Neural-network predictions for known or invented materials (not simulated directly).

With ML-r2SCAN+D4, we obtain for GaTiTeSe2Br [P-3m1] a heat of formation of -0.94 eV/atom.
Calculations on ScAl3C3 [No. 2] with ML-r2SCAN+rVV10 yield a heat of formation of -0.41 eV/atom.